Estimates, from a fitted model

Columns: ML-estimated fundamental gap [electronvolts]; ML-estimated melting temperature [K]; ML-estimated shear modulus G [GPa]; ML-estimated formation enthalpy [eV/atom]
Al0.02In0.98Sb2Se4Br (C2/m) is 1.34, 857, 13.9, -0.43
GdSiAgS4 is 3.11, 1351, 23.2, -1.27
BAuSeO is 2.22, 819, 12.3, -0.82
Ag3Ta9(SeO8)4 is 3.48, 1370, 47.7, -2.23
Cs2Sr3(P2O7)2 is 6.60, 1438, 22.7, -2.96
Ba1.6ScTaPb0.4O6 is 3.81, 2226, 82, -3.32
Lu2Ge1.8Si0.2O7 (C2/m) is 5.61, 1960, 65, -2.97
NaTb10Ag5S18 is 2.29, 1586, 30.9, -1.81